Learned estimates of DFT results for known or invented materials (not simulated directly):

ZnSeO3 (Pbca), temperature: 300 by ML-r2SCAN -> mean lattice thermal conductivity with one isotope of each element at 300 K by the Boltzmann equation in r2SCAN 2.12 W/(m K)
Y (0001) deposited on BaWO4 (001) by ML-r2SCAN+rVV10 (remark: this method failed a lab check) -> work of separation 1.52 J/m²
Co-Cl boracite (Co3B7O13Cl) (R3c, rhombohedral), neutral missing cobalt atom (VCo), Co-rich limit by ML-r2SCAN+U -> formation energy 4.88 eV
PtGa2/SiGe (001) by ML-r2SCAN with HSE06 band edges (remark: this method failed a lab check) -> electron barrier 0.84 eV
triclinic Zn4CrGe3P16O48 (P1, triclinic) by ML-r2SCAN -> bulk modulus 33.1 GPa
triclinic Zr4Pd3(011) surface (P-1, triclinic) by ML-r2SCAN -> surface energy 1.73 J/m²
tetragonal BaTaCoO5 (P4_2/m, tetragonal) by ML-r2SCAN+U (remark: without LO-TO splitting) -> highest zone-center phonon 863 cm⁻¹
tetragonal Mg5BeZn2S8 (P-42m, tetragonal) by ML-HSE06 -> predicted band gap 4.12 eV